Estimated by a model fitted to DFT

According to ML-hybrid DFT (HSE06), the $\mathrm{Ga_{Si}}$–$\mathrm{Se_{O}}$ center in N$_{2}$OSi$_{2}$ in No. 36 (remark: shallow levels aren't counted) has a transition level above valence band (+1/0) of 1.37 eV. At the estimated hybrid DFT (HSE06) level, the $\mathrm{Fe_{Ti}}$–$\mathrm{Mg_{Ti}}$ center in anatase O$_{2}$Ti (remark: shallow levels aren't counted) shows a transition level above valence band (+1/0) of 1.04 eV. According to ML-hybrid DFT (HSE06), the $\mathrm{La_{Ga}}$–$\mathrm{Ga_{i}}$ center in wurtzite GaN has a binding energy (positive if they attract) (La_Ga(0) + Ga_i(+1) + 2 e⁻ → La_Ga–Ga_i(-1)) of 0.52 eV. According to surrogate hybrid DFT (HSE06), the $\mathrm{N_{Ge}}$–$\mathrm{H_{i}}$ center in zinc-blende GeSi (modeled as an ordered alloy) (remark: shallow levels aren't counted) has a transition level above valence band (0/-1) of 1.04 eV. According to ML-estimated hybrid DFT (HSE06), molybdenum interstitial migration in β-Ga$_{2}$O$_{3}$ in No. 12 (q=+3) has a migration barrier of 1.51 eV. According to surrogate hybrid DFT (HSE06), the $\mathrm{Si_{Al}}$–$\mathrm{Si_{Al}}$ center in α-Al$_{2}$O$_{3}$ in No. 167 has a binding energy (positive if they attract) (between neutral defects) of 2.34 eV. According to ML-estimated hybrid DFT (HSE06), the $\mathrm{Mn_{Al}}$–$\mathrm{Sc_{Al}}$ center in wurtzite AlN has a binding energy (positive if they attract) (Fermi level at the valence band's top) of 0.04 eV. At the ML-predicted hybrid DFT (HSE06) level, the $\mathrm{Cu_{Si}}$–$\mathrm{Hf_{Si}}$ center in α-quartz O$_{2}$Si shows a binding energy (positive if they attract) (Fermi level at mid-gap) of 0.48 eV. At the estimated hybrid DFT (HSE06) level, the $\mathrm{B_{In}}$–$\mathrm{Sr_{Zn}}$ center in GaInO$_{4}$Zn in No. 10 (modeled as an ordered alloy) shows a binding energy (positive if they attract) (between neutral defects) of 0.58 eV. At the estimated hybrid DFT (HSE06) level, the $\mathrm{Al_{Sn}}$–$\mathrm{Ni_{i}}$ center in rutile O$_{2}$Sn in No. 136 shows a binding energy (positive if they attract) (Al_Sn(-1) + Ni_i(+2) → Al_Sn–Ni_i(+1)) of 1.56 eV. According to ML-predicted hybrid DFT (HSE06), the $\mathrm{P_{Hf}}$–$\mathrm{Te_{O}}$ center in baddeleyite-type HfO$_{2}$ has a binding energy (positive if they attract) (P_Hf(+1) + Te_O(+6) → P_Hf–Te_O(+7)) of 0.82 eV. According to estimated hybrid DFT (HSE06), the $\mathrm{Ga_{Si}}$–$\mathrm{Pt_{C}}$ center in 4H-CSi has a binding energy (positive if they attract) (Ga_Si(-1) + Pt_C(-1) → Ga_Si–Pt_C(-2)) of -0.15 eV. According to estimated DFT (r2SCAN), manganese interstitial migration in diamond-cubic Si in No. 227 (q=-1) has a migration barrier of 0.72 eV. At the estimated hybrid DFT (HSE06) level, N on O's site next to P on La's site in rhombohedral LaAlO3 in R-3c (remark: shallow levels aren't counted) shows a transition level above valence band (+6/+5) of 0.06 eV. According to ML-hybrid DFT (HSE06), carbon interstitial migration in diamond-cubic Ge in No. 227 (q=-2) has a migration barrier of 0.73 eV. At the estimated DFT (r2SCAN) level, tantalum interstitial migration in wurtzite BeO in No. 186 (q=+2) shows a migration barrier of 2.21 eV.